Predictions of a model fitted to DFT for materials that may not exist (not first-principles results)

Calculations on Ba3PdO [C2/c] with ML-r2SCAN+rVV10 yield a reflectance (dip in reflectance) of 21.2 %.
Calculations on AlVMg2 [P-31m, no. 162] with ML-r2SCAN yield a reflectance (dip in reflectance) of 56.8 %.